# Output of a DFT surrogate for known or invented materials (not simulated directly)

We ran ML-r2SCAN+rVV10 with HSE06 band edges on rhenium (0001) bonded to calcium molybdate (112) and found that its n-type Schottky barrier is 0.74 eV.
We ran ML-r2SCAN+rVV10 with HSE06 band edges on Rh(001) on Cu2O(111) (cuprite structure) and found that its n-type Schottky barrier is 1.13 eV.
When copper (001) bonded to yttrium oxyfluoride (0001) is calculated with ML-r2SCAN+rVV10 with HSE06 band edges, the n-type Schottky barrier is 3.02 eV.
When Cr(110) on BeAl2O4(100) (olivine structure) is calculated with ML-r2SCAN+rVV10 with HSE06 band edges, the n-type Schottky barrier is 4.49 eV.
When Cu(001) on Sn-ended CaSnO3(010) (orthorhombic perovskite structure) is calculated with ML-r2SCAN+rVV10 with HSE06 band edges, the n-type Schottky barrier is 1.37 eV.
When rhodium (111) bonded to tantalum(V) nitride (110) is calculated with ML-r2SCAN+rVV10 with HSE06 band edges, the n-type Schottky barrier is 0.74 eV.
We ran ML-r2SCAN+rVV10 with HSE06 band edges on titanium (0001) bonded to lithium niobate (112̄0) and found that its n-type Schottky barrier is 0.69 eV.
We ran ML-r2SCAN+rVV10 with HSE06 band edges on CuAu (101) bonded to scandium oxide (110) and found that its n-type Schottky barrier is 2.69 eV.
We ran ML-r2SCAN+rVV10 with HSE06 band edges on scandium trialuminide (111) bonded to tetragonal zirconia-type hafnium oxide (001) and found that its n-type Schottky barrier is 1.48 eV.
We ran ML-r2SCAN+rVV10 with HSE06 band edges on Rh(111) on NaCl(110) (rock salt structure) and found that its n-type Schottky barrier is 2.81 eV.
When strontium (111) bonded to quartz-type germanium dioxide (0001) is calculated with ML-r2SCAN+rVV10 with HSE06 band edges, the n-type Schottky barrier is 0.33 eV.
When silver (111) bonded to calcium titanate (100) is calculated with ML-r2SCAN+rVV10 with HSE06 band edges, the n-type Schottky barrier is 0.29 eV.